Estimates, from a fitted model

# ML-estimated second-order elastic constant C12 [GPa]; ML-estimated bulk modulus [GPa]
Ce3In0.7Sc0.3O0.87: 36.0 62
Pd2Y: 104 130
La1.83Ca0.17CuO4: 88 140
Ga3Mg2Rb3Se8: 13.7 23
Ar0.97Ti0.03: 1.86 2.8
Co2.925Ca0.081Mg0.069La1.85B0.05Si3O12 (#230): 89 130
Ti0.8V0.2: 92 110
Ce2La: 16.7 22
MoPd3: 179 210
Mg3Yb: 18.9 35
Co0.18Ni0.82: 153 190
Zr3N: 102 140
In0.59Co0.41: 80 110
C0.95N0.05 (#194): 89 90
NaKSeO4 (#173): 23.0 32
NdBiAu5: 95 100
Tm2Li2Rb2S2O11: 39.2 63
MnSiAs2O9: 22.2 44
Nb4.17Co8.83: 158 230
Co0.9Mg0.1Al2O4: 175 210
MgLiCrS3: 40.5 69
SrH2O2: 29.1 32
K0.5Ag0.5CdF3: 47.6 61
ZrTa2O8: 107 150